Task: estimate the ML-r2SCAN result for Mo2NiPd8 (space group C2/m, no. 12).
Answer: solar-weighted absorptance of an optically thick sample 30.2 %

Task: estimate the ML-r2SCAN result for Fe3Ga4Ge3 (space group Im-3m, no. 229).
Answer: solar-weighted absorptance of an optically thick sample 44.2 %

Q: What does ML-r2SCAN give for La6In5Ge (space group Cmmm, no. 65)?
A: The solar-weighted absorptance of an optically thick sample is 38.5 %.

Q: What does ML-r2SCAN+rVV10 give for BaLaTeSe (space group R3m, no. 160)?
A: The solar-weighted absorptance of an optically thick sample is 65.5 %.

Q: What does ML-r2SCAN give for IrCu2Al (space group Fm-3m, no. 225)?
A: The solar-weighted absorptance of an optically thick sample is 34.5 %.

Task: estimate the ML-r2SCAN result for CoCu3Mg4 (space group P4/mmm, no. 123).
Answer: solar-weighted absorptance of an optically thick sample 26.0 %

Q: What does ML-r2SCAN give for La3Ni2Pt3Rh (space group Pm, no. 6)?
A: The solar-weighted absorptance of an optically thick sample is 43.4 %.

Q: What does ML-r2SCAN give for Ca5NiSb4Te2Pd4Au2 (space group P-62m, no. 189)?
A: The solar-weighted absorptance of an optically thick sample is 55.2 %.

Q: What does ML-r2SCAN give for La8Co3Ru (space group Cm)?
A: The solar-weighted absorptance of an optically thick sample is 41.4 %.

Task: estimate the ML-r2SCAN result for Ti4AlSnC2 (space group P-6m2, no. 187).
Answer: solar-weighted absorptance of an optically thick sample 47.2 %

Q: What does ML-r2SCAN give for Ta2Ru5Pt (space group Im-3, no. 204)?
A: The solar-weighted absorptance of an optically thick sample is 34.4 %.

Task: estimate the ML-r2SCAN result for Ca2ScGa3CuGe2 (space group P-62m).
Answer: solar-weighted absorptance of an optically thick sample 42.6 %